Estimates, from a fitted model

# ML-estimated melting point [K]; ML-estimated Debye temperature [kelvins]; ML-estimated bulk modulus K [gigapascals]; ML-estimated rigidity modulus [gigapascals]
CsInO₂ is 1597 249 64 25.8
Zn(NRb₃)₂Br₂ is 778 151 18.3 8.6
RbCdI3 is 664 115 14.9 7.0
Na₂Sn(AsSe₃)₂ is 700 173 22.7 11.0
TmH₅ is 860 408 56 36.8
BrO (Fdd2, No. 43) is 263 139 9.2 5.8
Sc₃BS₄ is 2032 473 98 56
Al₃Eu₂Sn is 1418 278 49.0 36.0
La₂B₁₇ is 2840 891 193 163
As₂PbI₈ is 490 112 11.9 6.8
Sr3Te2Se4S3 is 1004 212 35.2 19.8
LiAu is 1096 202 65 22.8
Ca₉SnSb₄ is 1741 267 38.9 25.0
Li₂CoSnO₄ is 1655 506 119 61
AlCuP₂Se₆ is 909 193 34.6 15.8
FeI3 is 619 120 12.8 7.8